| Formula | Functional | Remark | Formation energy [eV/atom] |
|---|---|---|---|
| amorphous Ga₂₅Ge₁₈Sb₂S₅₅ (at.%) | ML-r2SCAN+D3 | a learned potential made the glass | -0.51 |
| amorphous Si₀.₇₈Sr₀.₁₇Ti₀.₀₅O₁.₁₁N₀.₄₈ | ML-r2SCAN | a learned potential made the glass | -2.39 |
| amorphous Ga₂O₃–SrO (58.7 mol% Ga₂O₃, 41.3 mol% SrO) | ML-r2SCAN | a learned potential made the glass | -2.47 |
| amorphous Sb25As14Te61 | ML-r2SCAN+D3 | a learned potential made the glass | 0.04 |
| amorphous Si₀.₈₂Y₀.₁₂Ta₀.₀₆O₁.₀₁N₀.₆₄ | ML-r2SCAN | a learned potential made the glass | -2.19 |
| amorphous Si₇As₁₄Sb₂Te₁₈Se₅₉ (at.%) | ML-r2SCAN+D3 | a learned potential made the glass | -0.06 |
| amorphous SiO₂–Ta₂O₅ (68.4 mol% SiO₂, 31.6 mol% Ta₂O₅) | ML-r2SCAN | a learned potential made the glass | -2.92 |
| amorphous GeO₂–Y₂O₃–Al₂O₃ (60.1 mol% GeO₂, 28 mol% Y₂O₃, 11.9 mol% Al₂O₃) | ML-r2SCAN | a learned potential made the glass | -2.92 |
| amorphous Ga33S32Te30Se5 | ML-r2SCAN+D3 | a learned potential made the glass | -0.41 |
| amorphous Ge₁₆Sb₉Se₇₅ (at.%) | ML-r2SCAN+D3 | a learned potential made the glass | -0.10 |
| amorphous Ge₅₂Si₂₀Se₂₈ (at.%) | ML-r2SCAN+D3 | a learned potential made the glass | -0.09 |
| amorphous Ge₂₇As₂₈Se₆S₃₉ (at.%) | ML-r2SCAN+D3 | a learned potential made the glass | -0.11 |
| amorphous Ge39Ga6Si11Se44 | ML-r2SCAN+D3 | a learned potential made the glass | -0.14 |
| amorphous Al₂O₃–Ga₂O₃ (51 mol% Al₂O₃, 49 mol% Ga₂O₃) | ML-r2SCAN | a learned potential made the glass | -2.69 |
| amorphous Ga22Ge10S68 | ML-r2SCAN+D3 | a learned potential made the glass | -0.42 |
| amorphous Mg38Si37Sc15Al10 oxide | ML-r2SCAN | a learned potential made the glass | -3.07 |
| amorphous La67Si33 oxynitride with 17% N | ML-r2SCAN | a learned potential made the glass | -3.10 |
| amorphous CaO–SrO–SiO₂ (44 mol% CaO, 28 mol% SrO, 28 mol% SiO₂) | ML-r2SCAN | a learned potential made the glass | -3.17 |
| amorphous Ga₂₁Ge₁₃Sb₁₁Te₅₅ (at.%) | ML-r2SCAN+D3 | a learned potential made the glass | -0.12 |
| amorphous Si76Sc24 oxynitride with 35% N | ML-r2SCAN | a learned potential made the glass | -2.36 |
| amorphous Si₂₉Te₂₃Se₄₈ (at.%) | ML-r2SCAN+D3 | a learned potential made the glass | -0.25 |
| amorphous SiO₂–SrO–TiO₂–Al₂O₃ (67.3 mol% SiO₂, 25.5 mol% SrO, 5.1 mol% TiO₂, 2 mol% Al₂O₃) | ML-r2SCAN | a learned potential made the glass | -3.05 |
| amorphous Si52Sr43Sc5 oxide | ML-r2SCAN | a learned potential made the glass | -3.17 |
| amorphous Ga₂₆Ge₂₅Se₃₈S₁₁ (at.%) | ML-r2SCAN+D3 | a learned potential made the glass | -0.38 |
| amorphous Ge₄₀Sb₁₃S₄₇ (at.%) | ML-r2SCAN+D3 | a learned potential made the glass | -0.13 |
| amorphous Ge₄₂Si₁₇Te₄₁ (at.%) | ML-r2SCAN+D3 | a learned potential made the glass | 0.08 |
| amorphous La₀.₄₅Si₀.₄₄Al₀.₁₁O₀.₉₉N₀.₄₉ | ML-r2SCAN | a learned potential made the glass | -2.68 |
| amorphous As₄₅S₅₅ (at.%) | ML-r2SCAN+D3 | a learned potential made the glass | -0.05 |
| amorphous As33Sb26Se41 | ML-r2SCAN+D3 | a learned potential made the glass | -0.04 |
| amorphous Cr₅₂As₁₇Sb₁₄Se₁₇ (at.%) | ML-r2SCAN+D3 | a learned potential made the glass | -0.85 |
| amorphous Al₂O₃–Y₂O₃–SiO₂ (50.4 mol% Al₂O₃, 20.5 mol% Y₂O₃, 29.1 mol% SiO₂) | ML-r2SCAN | a learned potential made the glass | -3.27 |
| amorphous SiO₂–La₂O₃–Y₂O₃ (77.3 mol% SiO₂, 16.6 mol% La₂O₃, 6.1 mol% Y₂O₃) | ML-r2SCAN | a learned potential made the glass | -3.24 |